Crystal  Space group  Functional  Result
Sn3AlLa4  Pmm2  ML-r2SCAN meta-GGA  plasma frequency 2.3 eV
ScNi2Te3  P2_1/m  ML-r²SCAN+rVV10  plasma frequency 2.5 eV
Al3FeLa2  P6_3/mmc  ML-r2SCAN meta-GGA  plasma frequency 2.2 eV
In3Y5Sr  P6_3/mcm  ML-r2SCAN meta-GGA  plasma frequency 1.9 eV
Au3Pt2Pd8InAl  P-3m1  ML-r2SCAN meta-GGA  plasma frequency 4.6 eV
GaTa4B  P4/mcc  ML-r2SCAN meta-GGA  plasma frequency 3.7 eV
CoTi4N2  Cmcm  ML-r2SCAN meta-GGA  plasma energy in r2SCAN 2.8 eV
Ni14MnNb  P4/mmm  ML-r2SCAN meta-GGA  plasma frequency 3.2 eV
Pd3CoAs2  Ibam  ML-r2SCAN meta-GGA  plasma frequency 3.5 eV
Ga12Zn9Ti8Ta17  P4/mmm  ML-r2SCAN meta-GGA  plasma frequency 2.4 eV
NaC4  C2/m  ML-r2SCAN meta-GGA  plasma frequency 4.8 eV
Ga4Rh2Mg  P4_2/mnm  ML-r2SCAN meta-GGA  plasma frequency 4.5 eV